Estimated by a model fitted to DFT

Mo(111) (Im-3m) on SiGe(110) (F-43m) | ML-r2SCAN+rVV10 (remark: this method failed a lab check: work of separation) | work of separation: 3.93 J m-2
YRh2(111) (Fd-3m) on Rh2P(111) (Fm-3m) | ML-r2SCAN+rVV10 | work of separation: 3.11 J m-2
Sn(100) on HfSiO4(100) (zircon structure) | ML-r2SCAN+rVV10 (remark: this method failed a lab check: a work of adhesion's change between two substrates) | work of separation: 0.53 J m-2
YB2(10-10) (P6/mmm) on TaS3(10-1) (P21/m) | ML-r2SCAN+rVV10 | work of separation: 2.75 J m-2
LuVO4(100) (I41/amd) on Pd3P2S8(0001) (P-3m1) | ML-r2SCAN+rVV10 | work of separation: 0.19 J m-2
Pa-3 PdAs2(110) on Pm-3m YPd3(100) | ML-r2SCAN+rVV10 | work of separation: 2.45 J m-2
P63/mmc Pt2B(0001) on Pnnm CuSe2(010) | ML-r2SCAN+rVV10 | work of separation: 1.68 J m-2
HoTe(100) (Fm-3m) on TiSi(001) (Pnma) | ML-r2SCAN+rVV10 | work of separation: 1.44 J m-2
Im-3m Li(110) on P63/mcm Zr5Si3(10-10) | ML-r2SCAN+rVV10 | work of separation: 1.99 J m-2
Nb5Se4(100) (I4/m) on Rh2S3(001) (Pbcn) | ML-r2SCAN+rVV10 (remark: this method failed a lab check: work of separation) | work of separation: 1.5 J m-2
ScF3(100) (Pm-3m) on SiSe2(110) (Ibam) | ML-r2SCAN+rVV10 | work of separation: 0.28 J m-2
W(100) (Im-3m) on Mo2C(111) (Pbcn) | ML-r2SCAN+rVV10 | work of separation: 5.46 J m-2